SnO2–B2O3–WO3 glass (70.9 mol% SnO2, 16.3 mol% B2O3, 12.8 mol% WO3)
functional: ML-r2SCAN+rVV10
remark: a learned potential made the glass
formation energy: -1.94 eV atom⁻¹

Nb0.71Sr0.18Ba0.11O0.53N1.02 glass
functional: ML-r2SCAN+rVV10
remark: a learned potential made the glass
formation energy: -1.86 eV atom⁻¹

Fe33Co25B42 glass (at.%)
functional: ML-DFT (r2SCAN)
remark: a learned potential made the glass
formation energy: -0.04 eV atom⁻¹

La11Ge16P8Se65 glass (at.%)
functional: ML-r2SCAN+rVV10
remark: a learned potential made the glass
formation energy: -0.44 eV atom⁻¹

TiO0.29N1.14 glass
functional: ML-r2SCAN+rVV10
remark: a learned potential made the glass
formation energy: -1.94 eV atom⁻¹

N38C32B24Si6 glass (2.680 g/cc)
functional: ML-r2SCAN+rVV10
remark: a learned potential made the glass
formation energy: -0.41 eV atom⁻¹

SiO2–B2O3–SrO glass (83.2 mol% SiO2, 8.1 mol% B2O3, 8.6 mol% SrO)
functional: ML-r2SCAN+rVV10
remark: a learned potential made the glass
formation energy: -2.94 eV atom⁻¹

amorphous Te68Sn22Ga10 oxide
functional: ML-r2SCAN+rVV10
remark: a learned potential made the glass
formation energy: -1.33 eV atom⁻¹

Sc2O3–HfO2–TiO2 glass (33.3 mol% Sc2O3, 48 mol% HfO2, 18.7 mol% TiO2)
functional: ML-r2SCAN+rVV10
remark: a learned potential made the glass
formation energy: -3.71 eV atom⁻¹

Nb2O5–MgO glass (50.4 mol% Nb2O5, 49.6 mol% MgO)
functional: ML-r2SCAN+rVV10
remark: a learned potential made the glass
formation energy: -2.90 eV atom⁻¹

La2O3–HfO2–Nb2O5 glass (28.6 mol% La2O3, 57.1 mol% HfO2, 14.3 mol% Nb2O5)
functional: ML-r2SCAN+rVV10
remark: a learned potential made the glass
formation energy: -3.59 eV atom⁻¹

non-crystalline Co72Fe15Mg13 (at.%)
functional: ML-DFT (r2SCAN)
remark: a learned potential made the glass
formation energy: 0.07 eV atom⁻¹

amorphous Bi74Ni26 oxide
functional: ML-r2SCAN+rVV10
remark: a learned potential made the glass
formation energy: -1.28 eV atom⁻¹

non-crystalline Pt37Zr34Cu6B23 (at.%)
functional: ML-DFT (r2SCAN)
remark: a learned potential made the glass
formation energy: -0.71 eV atom⁻¹

non-crystalline Co86Cr6B8 (at.%)
functional: ML-DFT (r2SCAN)
remark: a learned potential made the glass
formation energy: 0.13 eV atom⁻¹

TiO2–HfO2 glass (80 mol% TiO2, 20 mol% HfO2)
functional: ML-r2SCAN+rVV10
remark: a learned potential made the glass
formation energy: -3.39 eV atom⁻¹

amorphous Ge55Ag15S23Se7
functional: ML-r2SCAN+rVV10
remark: a learned potential made the glass
formation energy: 0.01 eV atom⁻¹

Si0.68Al0.29Ca0.03O0.84N0.66 glass
functional: ML-r2SCAN+rVV10
remark: a learned potential made the glass
formation energy: -2.13 eV atom⁻¹

Si0.79La0.13Al0.08O1.05N0.56 glass
functional: ML-r2SCAN+rVV10
remark: a learned potential made the glass
formation energy: -2.37 eV atom⁻¹

TiO2–HfO2–Nb2O5 glass (49.7 mol% TiO2, 39.8 mol% HfO2, 10.5 mol% Nb2O5)
functional: ML-r2SCAN+rVV10
remark: a learned potential made the glass
formation energy: -3.36 eV atom⁻¹

amorphous Ba43Si27Al27La3 oxynitride with 13% N
functional: ML-r2SCAN+rVV10
remark: a learned potential made the glass
formation energy: -2.96 eV atom⁻¹

Si21As34Te45 glass (at.%)
functional: ML-r2SCAN+rVV10
remark: a learned potential made the glass
formation energy: 0.06 eV atom⁻¹

Nb2O5–In2O3–SnO2 glass (66.3 mol% Nb2O5, 26 mol% In2O3, 7.7 mol% SnO2)
functional: ML-r2SCAN+rVV10
remark: a learned potential made the glass
formation energy: -2.60 eV atom⁻¹

ZrO2–TiO2–HfO2 glass (49 mol% ZrO2, 30 mol% TiO2, 21 mol% HfO2)
functional: ML-r2SCAN+rVV10
remark: a learned potential made the glass
formation energy: -3.58 eV atom⁻¹

amorphous Zn67Ge16W15Zr2 oxide
functional: ML-r2SCAN+rVV10
remark: a learned potential made the glass
formation energy: -1.83 eV atom⁻¹

amorphous Hf62Mg23Sc15 oxynitride with 18% N
functional: ML-r2SCAN+rVV10
remark: a learned potential made the glass
formation energy: -3.21 eV atom⁻¹

amorphous Ge73Si27 oxide
functional: ML-r2SCAN+rVV10
remark: a learned potential made the glass
formation energy: -2.06 eV atom⁻¹

amorphous Zr55P25Cu20
functional: ML-DFT (r2SCAN)
remark: a learned potential made the glass
formation energy: -0.70 eV atom⁻¹

non-crystalline Pb64Ca21W9Mo6 (at.%)
functional: ML-DFT (r2SCAN)
remark: a learned potential made the glass
formation energy: 0.05 eV atom⁻¹

In2O3–ZnO–WO3 glass (37 mol% In2O3, 49.3 mol% ZnO, 13.7 mol% WO3)
functional: ML-r2SCAN+rVV10
remark: a learned potential made the glass
formation energy: -1.79 eV atom⁻¹

C32H23Si45 glass (2.109 g/cc)
functional: ML-r2SCAN+rVV10
remark: a learned potential made the glass
formation energy: 0.17 eV atom⁻¹

amorphous Co43Hf42Al15 oxide
functional: ML-r2SCAN+rVV10
remark: a learned potential made the glass
formation energy: -2.97 eV atom⁻¹